Machine-learning estimates, not calculations

| Formula | Functional | Remark | Work of separation [J/m²] |
|---|---|---|---|
| R-3c TeO3(01-12) on R-3c GaF3(01-12) | ML-r²SCAN+rVV10 | - | 2.28 |
| P-6m2 MoP(10-10) on P-3m1 SrMg2N2(0001) | ML-r²SCAN+rVV10 | this method failed a lab check: work of separation | 1.69 |